ML-r2SCAN+rVV10 gives a-InYZnOx (In:Y:Zn = 64:31:5) (remark: a learned potential made the glass) a ΔE_form of -2.40 eV atom⁻¹.
ML-r2SCAN+rVV10 with HSE06 band edges gives monolayer WSi2N4 on Ca2N (remark: this method failed a lab check) a φ_Bn of 0.20 eV.
ML-r2SCAN with HSE06 band edges predicts that Al(Zn) in SrAl2ZnGa2O8 (P-1, triclinic) (remark: further charges may be stable) has an ε(1+/0) − E_v of 4.79 eV.
ML-r²SCAN predicts that Sc6NiCu (I4/mmm, tetragonal) has a plasma energy of 2.45 eV.
ML-r²SCAN predicts that ScTiMoPd2 (C2/m, monoclinic) has a compression modulus of 152 GPa.
ML-r²SCAN gives GaAl3N4 (Pmn21, orthorhombic) (remark: without LO-TO splitting) a maximum zone-center phonon frequency (no LO-TO splitting) of 773 cm⁻¹.
ML-r2SCAN+rVV10 gives a Zr(0001) coating on ZrO2(101) (tetragonal zirconia type) (remark: this method failed a lab check) a work of separation (WoS) of 2.39 J/m2.
ML-r²SCAN predicts that the (010) surface plane of silicon mononitride (SiN) (Pnnm, orthorhombic) has an E_vac − E_VBM of 6.07 eV.
ML-r2SCAN+rVV10 gives a cubic NaBr(110)/tetragonal BaZrN2(001) stack (remark: this method failed a lab check) a work of interfacial separation of 0.48 J/m2.
ML-r2SCAN+rVV10 gives an orthorhombic Ag2SO4(011)/orthorhombic La2TiO5(001) stack (remark: this method failed a lab check) a work of interfacial separation of 1.36 J/m2.
ML-r²SCAN gives the CaZnDy2O5(001) surface (C2, monoclinic) (remark: 4f levels left out) an E_vac − E_VBM of 4.98 eV.
ML-r²SCAN predicts that an isolated Cu solute atom in aluminum (Al) (P63/mmc, hexagonal) has an impurity solution energy relative to its pure element of -0.01 eV.